Estimates for ideal, clean interfaces

estimated r2SCAN+rVV10 predicts that I4/mmm In(101) on I41/a ZrGeO4(001) (remark: this method failed a lab check: work of separation) has a work of separation of 0.51 J m-2.
estimated r2SCAN+rVV10 gives I4/mcm Zr2Ni(110)/Pm-3m HoTl(111) a work of separation of 3.12 J m-2.
estimated r2SCAN+rVV10 gives Cmc21 Bi2SiO5(100)/P41212 MgAs4(101) a work of separation of 1.12 J m-2.
estimated r2SCAN+rVV10 predicts that Pm-3m CuAu3(110) on P4/nmm LaCuOSe(100) (remark: this method failed a lab check: work of separation) has a work of separation of 1.29 J m-2.
estimated r2SCAN+rVV10 predicts that Fm-3m Th(100)/Fm-3m HfO2(111) (remark: this method failed a lab check: work of separation) has a work of separation of 1.23 J m-2.
estimated r2SCAN+rVV10 gives Fd-3m LaRu2(111)/P-3m1 Cs2PtC2(11-20) (remark: this method failed a lab check: work of separation) a work of separation of 1.22 J m-2.
estimated r2SCAN+rVV10 gives P63/mmc NiSb(10-11)/Pm-3n V3Si(110) a work of separation of 4.12 J m-2.
estimated r2SCAN+rVV10 predicts that R-3m AgScO2(0001) on P4/nmm TmOI(001) has a work of separation of 0.58 J m-2.
estimated r2SCAN+rVV10 predicts that Fd-3m Ge(110)/Pna21 ZnGeN2(010) has a work of separation of 2.06 J m-2.
estimated r2SCAN+rVV10 gives P4/mmm Ba2Nb5O9(001)/I4/mcm Ba3TiS5(001) (remark: this method failed a lab check: work of separation) a work of separation of 0.89 J m-2.
estimated r2SCAN+rVV10 predicts that R-3m TlBiS2(10-14)/P-4m2 CdZnTe2(100) [zincblende (110)] has a work of separation of 0.51 J m-2.
estimated r2SCAN+rVV10 gives Pm-3m FeNi3(100)/I4/mcm Ni2B(211) a work of separation of 4.58 J m-2.